Lu deposited on Si (110), with Ca segregation by ML-r2SCAN → interfacial energy per unit area (γ$_{int}$) -1.51 J/m^2
VN deposited on AlP (110) by ML-r2SCAN → interfacial energy per unit area (γ$_{int}$) 0.99 J/m^2
MnSi deposited on BP (110) by ML-r2SCAN → interfacial energy per unit area (γ$_{int}$) 2.64 J/m^2
PtGe$_2$ deposited on Ga$_2$AsP (110) by ML-r2SCAN → interfacial energy per unit area (γ$_{int}$) 0.77 J/m^2
WN deposited on AlAs (001) by ML-r2SCAN → interfacial energy per unit area (γ$_{int}$) -1.37 J/m^2
V$_2$B$_3$ deposited on ZnSe (110) by ML-r2SCAN → interfacial energy per unit area (γ$_{int}$) 2.06 J/m^2
TiC deposited on Si (110), with Pd segregation by ML-r2SCAN → interfacial energy per unit area (γ$_{int}$) 0.36 J/m^2
Mo$_3$Ga deposited on 6H-SiC (0001) by ML-r2SCAN → interfacial energy per unit area (γ$_{int}$) 2.21 J/m^2
YGa$_6$ deposited on Ge (111) by ML-r2SCAN → interfacial energy per unit area (γ$_{int}$) 0.13 J/m^2
LaPd$_3$ deposited on AlGaN$_2$ (0001) by ML-r2SCAN → interfacial energy per unit area (γ$_{int}$) 1.24 J/m^2
VSi2 on diamond(110) by ML-r2SCAN → interfacial energy per unit area (γ$_{int}$) 4.06 J/m^2
Zr2Cu on CdS(10-10) by ML-r2SCAN → interfacial energy per unit area (γ$_{int}$) -1.26 J/m^2